Calculated results with some random noise added

According to approximate HSE06, substitutional tungsten on the hafnium site neighboring substitutional sulfur on the oxygen site (W_{Hf}–S_{O}) in m-HfO2 (remark: a level of S_O–W_Hf may be missing) has an association energy ((S_{O}–W_{Hf})•••• formed from S_{O}•• + W_{Hf}••, positive means attraction) of -1.19 eV. At the approximate HSE06 level, Zn on In's site next to a vacancy of In in bixbyite In2O3 (Ia-3) (remark: the host may rearrange around Zn_In–v_In(0); the host may rearrange around v_In(+1)) shows an association energy ((Zn_{In}–Va_{In})× formed from Zn_{In}′ + Va_{In}•, positive means attraction) of 1.32 eV. At the approximate HSE06 level, substitutional chlorine on the carbon site neighboring substitutional aluminum on the silicon site (Cl_{C}–Al_{Si}) in 4H-CSi (P6_3mc, #186) shows an association energy (Fermi energy at the valence band edge, positive means attraction) of 1.98 eV. According to approximate HSE06, substitutional nitrogen on the oxygen site neighboring substitutional aluminum on the gallium site (N_{O}–Al_{Ga}) in beta-Ga2O3 has an association energy ((Al_{Ga}–N_{O})′ formed from Al_{Ga}× + N_{O}′, positive means attraction) of -0.18 eV. According to approximate HSE06, substitutional gallium on the silicon site neighboring substitutional carbon on the oxygen site (Ga_{Si}–C_{O}) in quartz (O2Si) (P3_221, #154) (remark: C_O–Ga_Si can rearrange into a lower defect) has an association energy ((C_{O}–Ga_{Si})′′ formed from C_{O}′ + Ga_{Si}′, positive means attraction) of -0.54 eV. According to approximate HSE06, substitutional zirconium on the aluminum site neighboring substitutional silicon on the aluminum site (Zr_{Al}–Si_{Al}) in w-AlN has an association energy ((Si_{Al}–Zr_{Al})• formed from Si_{Al}• + Zr_{Al}×, positive means attraction) of 0.15 eV. At the approximate HSE06 level, hydrogen at an interstitial site neighboring substitutional calcium on the gallium site (H_{i}–Ca_{Ga}) in wurtzite GaN (P6_3mc, #186) shows an association energy ((Ca_{Ga}–H_{i})• formed from Ca_{Ga}× + H_{i}•, positive means attraction) of 0.9 eV. According to approximate HSE06, N on O's site next to N on O's site in InGaZnO4 (P2/m) (an ordered alloy) has an association energy (Fermi energy at the conduction band edge, positive means attraction) of -0.74 eV. According to approximate HSE06, Cl on Te's site next to N on Te's site in ZnTe (F-43m) (remark: the host may rearrange around Cl_Te–N_Te(-2); the host may rearrange around Cl_Te(-1)) has an association energy (Fermi energy at the conduction band edge, positive means attraction) of 0.18 eV. At the approximate HSE06 level, substitutional antimony on the silicon site neighboring substitutional boron on the germanium site (Sb_{Si}–B_{Ge}) in zinc-blende GeSi (F-43m, #216) (modeled as an ordered alloy) shows an association energy ((B_{Ge}–Sb_{Si})× formed from B_{Ge}′ + Sb_{Si}•, positive means attraction) of 0.43 eV. According to approximate HSE06, substitutional nitrogen on the oxygen site neighboring substitutional nitrogen on the oxygen site (N_{O}–N_{O}) in α-Al2O3 (R-3c, #167) has an association energy ((N_{O}–N_{O})× formed from N_{O}× + N_{O}×, positive means attraction) of 1.16 eV. At the approximate HSE06 level, hydrogen at an interstitial site neighboring carbon at a substitutional site (H_{i}–C_{Si}) in diamond cubic Si shows an association energy (neutral defects, positive means attraction) of 0.95 eV. According to approximate HSE06, indium at a substitutional site neighboring gallium at a substitutional site (In_{Ge}–Ga_{Ge}) in diamond-cubic Ge (Fd-3m, #227) has an association energy ((Ga_{Ge}–In_{Ge})′ formed from Ga_{Ge}′ + In_{Ge}′ + h⁺, positive means attraction) of -0.22 eV. According to approximate HSE06, substitutional nitrogen on the oxygen site neighboring substitutional aluminum on the zinc site (N_{O}–Al_{Zn}) in wurtzite OZn (P6_3mc, #186) has an association energy (Fermi energy at the conduction band edge, positive means attraction) of 0.69 eV. At the approximate HSE06 level, a vacant oxygen site neighboring substitutional fluorine on the oxygen site (Va_{O}–F_{O}) in rutile O2Ti (remark: sensitive to the host's soft mode) shows an association energy ((F_{O}–Va_{O})• formed from F_{O}× + Va_{O}•, positive means attraction) of -0.35 eV. According to approximate HSE06, substitutional silicon on the yttrium site neighboring substitutional silicon on the yttrium site (Si_{Y}–Si_{Y}) in cubic O3Y2 (Ia-3, #206) (remark: the host may rearrange around Si_Y–Si_Y(0)) has an association energy ((Si_{Y}–Si_{Y})× formed from Si_{Y}′ + Si_{Y}•, positive means attraction) of 0.71 eV. At the approximate HSE06 level, W on Mo's site next to interstitial H in 2H-MoS2 (P63/mmc) shows an association energy ((W_{Mo}–H_{i})× formed from W_{Mo}× + H_{i}×, positive means attraction) of 0.28 eV. At the approximate HSE06 level, substitutional niobium on the zirconium site neighboring substitutional calcium on the zirconium site (Nb_{Zr}–Ca_{Zr}) in monoclinic O2Zr (P2_1/c, #14) (remark: the host may rearrange around Ca_Zr(0)) shows an association energy (neutral defects, positive means attraction) of 2.39 eV. According to approximate HSE06, a fluorine–calcium divacancy (Va_{F}–Va_{Ca}) in fluorite CaF2 (remark: the host may rearrange around v_Ca–v_F(+2); a lower state of v_Ca–v_F(+2) may be missing; the host may rearrange around v_Ca(+1); a lower state of v_Ca(+1) may be missing) has an association energy ((Va_{Ca}–Va_{F})•• formed from Va_{Ca}• + Va_{F}•, positive means attraction) of 0.1 eV.